Estimates, from a fitted model

Sb<sub>3</sub>Os (ML-estimated lattice thermal conductivity: 1.37 W m⁻¹ K⁻¹)

NbRuP (F-43m) (ML-estimated lattice thermal conductivity: 18.5 W m⁻¹ K⁻¹)

BeSb<sub>2</sub>Si (ML-estimated lattice thermal conductivity: 38.2 W m⁻¹ K⁻¹)